{"compound": "Mg2Al4Te4P4Se7", "space_group": "C2", "system": "(11-1) surface", "method": "ML-r2SCAN+rVV10", "surface energy [J/m^2]": 0.51}
{"compound": "Li3W2O8", "space_group": "C2/m", "method": "ML-DFT-HSE06", "formation enthalpy [eV/atom]": -2.02}
{"compound": "KBe3Bi", "space_group": "Cmcm", "method": "ML-r2SCAN+rVV10", "K0 [GPa]": 29.4}
{"compound": "Mn14AlZn7Fe2Co10", "space_group": "Amm2", "method": "ML-DFT-r2SCAN", "shear modulus G [GPa]": 67}
{"compound": "double-layer PdSe", "method": "ML-r2SCAN+rVV10", "remark": "this method failed a lab check", "work of adhesion [J/m^2]": 0.573}
{"compound": "NaZn8Al4", "space_group": "I4/mmm", "method": "ML-DFT-r2SCAN", "K0 [GPa]": 74}
{"compound": "SbH27C43Br2N6", "space_group": "P21/m", "method": "ML-r2SCAN+rVV10", "electron band mass [m_e]": 2.14}
{"compound": "a-Fe0.65N0.35 (1.996 g/cc)", "method": "ML-r2SCAN+rVV10", "remark": "a learned potential made the glass", "formation energy [eV/atom]": 0.15}
{"compound": "CaZrO3–KTaO3 heterointerface, pseudomorphic on AgNbO3(001)", "method": "an ML model of a dielectric-dependent hybrid + spin-orbit coupling", "remark": "this method failed a lab check", "CBO (KTaO3 relative to CaZrO3) [eV]": -2.22}
{"compound": "Al6H10", "space_group": "Cmc2_1", "method": "ML-r2SCAN+rVV10", "electron band mass [m_e]": 0.54}
{"compound": "(11-20) TaNb6Ge surface", "space_group": "R-3m", "method": "ML-DFT-r2SCAN", "r²SCAN ΔE_ads(N) [eV]": -2.80}
{"compound": "CaPt4Ga2Al", "space_group": "R-3m", "system": "(01-15) surface", "method": "ML-DFT-r2SCAN", "work function [eV]": 4.11}
{"compound": "Ca3Au2Sn4", "space_group": "C2/m", "method": "ML-DFT-r2SCAN", "formation enthalpy [eV/atom]": -0.66}
{"compound": "TlB6TeO12", "space_group": "P2_1/c", "method": "ML-DFT-r2SCAN", "K0 [GPa]": 30.5}
{"compound": "AsRhGe", "space_group": "P6_3/mmc", "method": "ML-DFT-r2SCAN", "Drude plasma energy ħΩ_p [eV]": 5.33}
{"compound": "Si0.53125Ge0.46875–AlAs0.75P0.25 heterointerface, pseudomorphic on Ge(001)", "method": "ML-HSE06 + spin-orbit coupling", "remark": "this method failed a lab check", "VBO (Si0.53125Ge0.46875 relative to AlAs0.75P0.25) [eV]": 0.85}